These notes report only estimates from a machine-learned model of what the named methods would give, not calculations or measurements. Some random noise has been added.

Note on the Bi/Si(001) interface with Mg occupying one Si site (remark: an idealized interface): interfacial dopant segregation energy with ML-estimated DFT-r2SCAN is -1.90 eV.
Here the separation energy per unit area (after relaxation, impurity kept on the side that minimizes the energy) for the Cr(110)/Si2N2O(110) (sinoite structure) stack with 13.2 N atoms per square nanometre between the layers (remark: not checked against measurements) is given by ML-estimated DFT-r2SCAN as 1.2 J m⁻².
Evaluating the binding energy (energy released on pairing) for neutral defects for the (H_{O} + Br_{O}) complex in anatase titanium dioxide (I4_1/amd) with ML-estimated DFT-HSE06 gives 1.6 eV.
With exchange and correlation described by ML-estimated DFT-HSE06, the binding energy (positive if they attract) (between neutral defects) for Au on Ge's site next to W on Ge's site in zinc-blende SiGe (F-43m, an ordered alloy) is 0.8 eV.
The interfacial segregation energy (energy at the preferred interface site, taking the semiconductor interior as zero) for the Au interstitial at the boundary between Si(111) and a film of NbPt2 (remark: an idealized interface), according to ML-estimated DFT-r2SCAN, is -2.00 eV.
Next is an interstitial Sc atom at the interface of YSb (rock salt) on Ge(001) (remark: an idealized interface), where ML-estimated DFT-r2SCAN puts the segregation energy (best interface site versus semiconductor bulk, negative values favour pile-up) at -1.88 eV.
At the ML-estimated DFT-HSE06 level, the pair binding energy (positive if bound) for neutral defects for interstitial Au next to interstitial Zn in wurtzite ZnO (P63mc) is 1.02 eV.
